Surrogate-model predictions for materials that may not exist (not simulated directly)

Calculations on NaTaO3/BiAlO3 on SrTiO3(001) with an ML model of a dielectric-dependent hybrid+SOC (remark: this method failed a lab check) yield a VBO (NaTaO3 − BiAlO3) of -0.86 eV. With ML-r2SCAN+rVV10, we obtain for double-layer HfS2 (remark: this method failed a lab check) an ideal work of separation of 0.273 J/m2. With ML-r2SCAN+rVV10, we obtain for melt-quenched amorphous 30.8P2O5-23.1In2O3-24.6ZnO-21.5HfO2 (mol%) (remark: a learned potential made the glass) an E-modulus of 80 GPa. Calculations on the (2 0 1) surface plane of indium oxyfluoride [Cmmm, #65] with ML-r²SCAN yield an ionisation energy of 7.28 eV. Calculations on K2TeO2 [C2/c, #15] (temperature: 300) with ML-r²SCAN yield a lattice contribution to the thermal conductivity at 300 K (directional average, single isotope per element, r2SCAN + BTE) of 1.08 W/mK. Calculations on melt-quenched amorphous W27Se38Te35 with ML-r²SCAN (remark: a learned potential made the glass) yield a zero-frequency dielectric constant of 16.2. With ML-r2SCAN with HSE06 band edges, we obtain for a vacant Se site in CuY3GeSe7 [P63, #173] (Δμ at the growth limit of lowest defect ΔHf) (remark: further charges may be stable) a formation energy with the Fermi level at midgap of 1.28 eV. With ML-r2SCANh, we obtain for aluminum oxyhydroxide [Pnma, #62] a total (electronic + ionic) dielectric constant of 8.1. With ML-r²SCAN, we obtain for ordered Hg0.5Cd0.5O [R-3m, #166] (remark: without LO-TO splitting) an ω_max(Γ) of 663 cm⁻¹. With ML-r2SCAN+rVV10, we obtain for amorphous La65Ti30Sr5 oxide (remark: a learned potential made the glass) an E-modulus of 85 GPa. Calculations on melt-quenched amorphous Ge28Te34Se38 with ML-r2SCAN with HSE06's shift (remark: a learned potential made the glass; this method failed a lab check) yield an estimated Tauc gap of 0.94 eV. Calculations on Pd5MgSc4 [P4/mmm, #123] with ML-r²SCAN yield a bulk elastic modulus of 115 GPa. With ML-HSE, we obtain for Pu2BrCl3F2 [I-4, #82] an estimated energy gap of 3.34 eV. Calculations on the (6 0 1) surface plane of O3Au4As4 [C2/m, #12] with ML-r²SCAN yield a workfunction of 5.00 eV. With ML-r2SCAN+U, we obtain for In3NiO6 [P21/c, #14] an estimated energy gap of 0.68 eV. Calculations on amorphous C64Nb24La12 oxide with ML-r2SCAN with HSE06's shift (remark: a learned potential made the glass; this method failed a lab check) yield an estimated Tauc gap of 4.44 eV. With an ML model of the study of a defect (r2SCAN, against HSE06's band edges), we obtain for P in an interstitial position in antifluorite dimagnesium carbide (remark: further charges may be stable) a defect formation energy E_f (EF at midgap, most favorable chemical potentials) of 4.68 eV. Calculations on the (1 1 0) surface plane of PdAlTe [F-43m, #216] with ML-r²SCAN yield a r2SCAN-calculated hydrogen adsorption energy ΔE_H of -0.21 eV. Calculations on HgLiSI [Pna21, #33] with ML-r2SCAN+rVV10 yield a shear modulus μ of 7.7 GPa. Calculations on VNb12Bi3O36 [P-1, #2] with ML-r²SCAN yield a hole eff. mass of 34 m_0. Calculations on the (0001) surface of Ti2Au3C [P-3m1] with ML-r²SCAN yield a workfunction of 4.57 eV. With ML-GGA-PBEsol, we obtain for CdCoLi2H6 [P4/mmm, #123] an estimated energy gap of 0.00 eV. Calculations on Na2SiPo3 [P212121, #19] with ML-r²SCAN yield a heat of formation of -0.46 eV per atom. With ML-r²SCAN, we obtain for CuBaSb2O7 [P21/c, #14] a hole eff. mass of 14.5 m_0.